At the ML-r²SCAN shifted to the HSE06 gap level, CaAg2Se2 (space group C2) shows a refractive index along the c axis at 589 nm of 3.1.